## AcGaF6 in R-3m
ML-r2SCAN meta-GGA results
conduction-band effective mass: 0.5 m_e